Estimates from a network trained on simulations for real and hypothetical materials:

Formula; Functional; Remark; Valence offset (film less substrate) [eV]
F-43m GaN(100) on P4mm BaSnO3(100), fit 2; ML-r2SCAN+rVV10 with HSE06 band edges; -; 0.90
rhombohedral LaAlO3(11-20)/cubic IrP3(110) heterojunction; ML-r2SCAN+rVV10 with HSE06 band edges; -; -3.90
cubic GaAs(100)/rhombohedral MgTiO3(01-12) heterojunction; ML-r2SCAN+rVV10 with HSE06 band edges; -; 3.83
Fd-3m C(110) on Ama2 Sr2SnS4(100); ML-r2SCAN+rVV10 with HSE06 band edges; -; 0.00
orthorhombic BaSi2O5(100)/hexagonal ZnO(11-20) heterojunction; ML-r2SCAN+rVV10 with HSE06 band edges; -; -1.29
I4/mmm OsAl2(001) on I4mm BaSrTi2O6(110) [perovskite (100)]; ML-r2SCAN+rVV10 with HSE06 band edges; -; 2.69
orthorhombic LaAsTe(101)/rhombohedral InF3(01-12) heterojunction; ML-r2SCAN+rVV10 with HSE06 band edges; -; 6.04
tetragonal SrHCl(001)/tetragonal CuBSe2(101) heterojunction; ML-r2SCAN+rVV10 with HSE06 band edges; -; -2.25
rhombohedral CuAlO2(01-12)/orthorhombic OsP2(101) heterojunction, fit 2; ML-r2SCAN+rVV10 with HSE06 band edges; -; -1.09
orthorhombic KAs(001)/orthorhombic TiP2S6(100) heterojunction; ML-r2SCAN+rVV10 with HSE06 band edges; -; 1.85
orthorhombic SrBi2Ta2O9(100)/monoclinic As2Se3(010) heterojunction; ML-r2SCAN+rVV10 with HSE06 band edges; -; -2.23
P21/c NdSe2(100) on P63/mmc CuAlO2(10-10); ML-r2SCAN+rVV10 with HSE06 band edges; 4f levels left out; 1.05